These calculated values have been blurred a little, so none is exact

compound  symmetry  system  method  result
monoclinic hafnium dioxide  P21/c  Ca_Hf-C_O complex  approximate hybrid DFT (HSE06)  binding energy of the complex (C_O^{••••} + Ca_Hf′′ ⇌ (C_O–Ca_Hf)^{••}, positive = bound) 2.3 eV
4H-carborundum  -  B_Si-B_Si complex  approximate hybrid DFT (HSE06)  binding energy of the complex (B_Si^{×} + B_Si^{×} ⇌ (B_Si–B_Si)^{×}, positive = bound) 1.09 eV